Surrogate-model predictions

NiAs(10-11)/YSi(010) interface; estimated r2SCAN+rVV10; work of separation W<sub>sep</sub>: 2.8 J m⁻²
Ag(100)/Ni<sub>3</sub>B(010) interface; estimated r2SCAN+rVV10; work of separation W<sub>sep</sub>: 3 J m⁻²
ZrPtGe(101)/Ba<sub>3</sub>As<sub>2</sub>O<sub>8</sub>(0001) interface; estimated r2SCAN+rVV10 (remark: this method failed a lab check: work of separation); work of separation W<sub>sep</sub>: 1.1 J m⁻²
RuAl(100)/Cs<sub>2</sub>HgO<sub>2</sub>(110) interface; estimated r2SCAN+rVV10 (remark: this method failed a lab check: work of separation); work of separation W<sub>sep</sub>: 1.6 J m⁻²